Surrogate-model predictions

| Crystal | Functional | Remark | Work of separation per unit area [J/m^2] |
|---|---|---|---|
| cubic YH2(111)/hexagonal Hf(10-10) stack | ML-predicted r2SCAN+rVV10 | - | 2.3 |
| Pm-3m TmAu(110) on P63/mmc Mg(10-10) | ML-predicted r2SCAN+rVV10 | - | 1.7 |
| Cmmm Ta5B6(010) on P63/mmc Mo2GaC(10-10) | ML-predicted r2SCAN+rVV10 | - | 3.2 |
| rhombohedral KErTe2(0001)/rhombohedral TlErS2(0001) stack | ML-predicted r2SCAN+rVV10 | - | 0.5 |
| Fm-3m Ag(111) on F-43m BN(111)B | ML-predicted r2SCAN+rVV10 | this method failed a lab check: work of separation | 1.1 |
| rhombohedral Ti5Al2C3(0001)/orthorhombic PtSi(100) stack | ML-predicted r2SCAN+rVV10 | - | 4.4 |
| cubic Li2Se(110)/rhombohedral Bi2Se3(0001) stack | ML-predicted r2SCAN+rVV10 | - | 0.2 |
| hexagonal WC(11-20)/cubic PbS(100) stack | ML-predicted r2SCAN+rVV10 | this method failed a lab check: work of separation | 2.1 |